{"formula": "Ca3SeO6", "sg": "P21/c", "case": "(010) surface, from the bulk band edges", "xc": "ML-r2SCAN meta-GGA", "VBM depth below vacuum [eV]": 6.90}
{"formula": "Mg2Cr2O7", "sg": "C2/m", "case": "(100) surface, from the bulk band edges", "xc": "ML-r2SCAN+U", "VBM depth below vacuum [eV]": 6.29}
{"formula": "(11-20)-oriented Cs3Bi5O9 surface", "sg": "#157", "case": "from the bulk band edges", "xc": "ML-HSE06 hybrid DFT", "VBM depth below vacuum [eV]": 4.94}
{"formula": "(210)-oriented YPS surface", "sg": "#62", "case": "from the bulk band edges", "xc": "ML-r2SCAN meta-GGA", "VBM depth below vacuum [eV]": 4.48}
{"formula": "(001)-oriented KHGeOF4 surface", "sg": "#4", "case": "from the bulk band edges", "xc": "ML-HSE06 hybrid DFT", "VBM depth below vacuum [eV]": 8.95}
{"formula": "(01-1)-oriented AlZnCdGaO5 surface", "sg": "#2", "case": "from the bulk band edges", "xc": "ML-r2SCAN meta-GGA", "VBM depth below vacuum [eV]": 6.59}
{"formula": "(001)-oriented GaOCl surface", "sg": "#59", "case": "from the bulk band edges", "xc": "ML-HSE06 hybrid DFT", "VBM depth below vacuum [eV]": 8.79}
{"formula": "(100)-oriented Rb2KSbF6 surface", "sg": "#225", "case": "from the bulk band edges", "xc": "ML-r2SCAN meta-GGA", "VBM depth below vacuum [eV]": 4.91}
{"formula": "CdC12N2H10Br2", "sg": "P-1", "case": "(100) surface, from the bulk band edges", "xc": "ML-r2SCAN+rVV10", "VBM depth below vacuum [eV]": 6.35}
{"formula": "(010)-oriented Sc2Te5 surface", "sg": "#9", "case": "from the bulk band edges", "xc": "ML-r2SCAN+rVV10", "VBM depth below vacuum [eV]": 5.08}
{"formula": "(101)-oriented Cd3BeTe4 surface", "sg": "#121", "case": "from the bulk band edges", "xc": "ML-HSE06 hybrid DFT", "VBM depth below vacuum [eV]": 5.75}
{"formula": "Sm2ErAu3Sb4", "sg": "P212121", "case": "(110) surface, from the bulk band edges", "xc": "ML-r2SCAN meta-GGA", "remark": "4f levels left out", "VBM depth below vacuum [eV]": 4.69}
{"formula": "(001)-oriented BaHgAs12Pd8 surface", "sg": "#15", "case": "from the bulk band edges", "xc": "ML-HSE06 hybrid DFT", "VBM depth below vacuum [eV]": 4.44}
{"formula": "(010)-oriented Gd2In3Ir4O14 surface", "sg": "#2", "case": "from the bulk band edges", "xc": "ML-HSE06 hybrid DFT", "VBM depth below vacuum [eV]": 4.60}
{"formula": "RbSH·H2O", "sg": "Cmc21", "case": "(110) surface, from the bulk band edges", "xc": "ML-HSE06 hybrid DFT", "VBM depth below vacuum [eV]": 5.57}
{"formula": "(001)-oriented LiNbMo3SeO10 surface", "sg": "#2", "case": "from the bulk band edges", "xc": "ML-r2SCAN+rVV10", "VBM depth below vacuum [eV]": 5.71}
{"formula": "Hf3ON3Cl", "sg": "R-3m", "case": "(10-14) surface, from the bulk band edges", "xc": "ML-r2SCAN+U", "VBM depth below vacuum [eV]": 5.65}
{"formula": "SrYAgSe3", "sg": "Pc", "case": "(010) surface, from the bulk band edges", "xc": "ML-HSE06 hybrid DFT", "VBM depth below vacuum [eV]": 4.76}
{"formula": "(100)-oriented C26H26S2 surface", "sg": "#2", "case": "from the bulk band edges", "xc": "ML-HSE06 hybrid DFT", "VBM depth below vacuum [eV]": 4.93}
{"formula": "(01-12)-oriented RbNbO3 surface", "sg": "#167", "case": "from the bulk band edges", "xc": "ML-r2SCAN+rVV10", "VBM depth below vacuum [eV]": 5.02}
{"formula": "(10-10)-oriented K3Ca3AlP4 surface", "sg": "#186", "case": "from the bulk band edges", "xc": "ML-HSE06 hybrid DFT", "VBM depth below vacuum [eV]": 2.42}
{"formula": "(110)-oriented ordered Ga0.5Al0.5F3 surface", "sg": "#225", "case": "from the bulk band edges", "xc": "ML-HSE06 hybrid DFT", "VBM depth below vacuum [eV]": 12.06}
{"formula": "SnYCuSe2S", "sg": "Cmcm", "case": "(011) surface, from the bulk band edges", "xc": "ML-HSE06 hybrid DFT", "VBM depth below vacuum [eV]": 5.65}
{"formula": "(11-20)-oriented CdInSbS surface", "sg": "#160", "case": "from the bulk band edges", "xc": "ML-r2SCAN+rVV10", "VBM depth below vacuum [eV]": 4.74}